Approximate values from a learned model for materials that may not exist.

2L-V₂AgTe₄ / ML-r2SCAN+rVV10 (remark: this method failed a lab check) / work of adhesion (W_ad): 0.425 J/m²
Tl in Ag at 600 K / ML-DFT-r2SCAN / grain boundary segregation free energy: -0.24 eV
Pb₃Se₂S (010) surface (Immm, No. 71) / ML-r2SCAN+rVV10 / specific surface energy: 0.35 J/m²
FeO(SO₄) (C2/c, No. 15) / ML-r2SCAN+U / estimated energy band gap: 0.55 eV
Li₆Al₃V₆GaO₂₄ (Pma2, No. 28) / ML-DFT-r2SCAN / B_0: 80 GPa
LaCuO₂ (011̄2) surface (R3̄m, No. 166), from the bulk band edges / ML-DFT-HSE06 / IP: 5.19 eV
Rb4ThMo4O16 (C2/c), Y on Th's site / ML-DD-RSH-CAM (remark: further charges may be stable) / acceptor level (0/−1) above E_v: 2.70 eV
Ba2LaSbO6 (Fm-3m) / ML-DFT-HSE06 / ε_inf: 3.82
a-As₀.₂₃Sb₀.₃₆Se₀.₄₁ / ML-r2SCAN with HSE06's shift (remark: a learned potential made the glass; this method failed a lab check) / estimated optical band gap (Tauc): 0.89 eV
Pd₇Zn₅In (Imm2, No. 44) / ML-DFT-r2SCAN / ω_p: 5.20 eV
MgS0.9375Te0.0625/In0.625Al0.25Ga0.125As0.8125P0.1875 on InP(001) / ML-HSE06 + SOC (remark: this method failed a lab check) / valence band offset ΔE_v (positive if lower in In₀.₆₂₅Al₀.₂₅Ga₀.₁₂₅As₀.₈₁₂₅P₀.₁₈₇₅): -1.47 eV
amorphous Hf61Zr31La8 oxynitride with 41% N / ML-r2SCAN+rVV10 (remark: a learned potential made the glass) / formation energy per atom (E_form): -2.86 eV per atom